Machine-learning estimates, not calculations

compound  system  method  binding energy E_b (energy cost of separating the pair) for (Mo_Hf-V_Hf)²⁻ from Mo_Hf²⁺ + V_Hf⁴⁻ [eV]
m-HfO2  Mo–vacancy defect pair (Mo_Hf–V_Hf)  ML-HSE06  2.48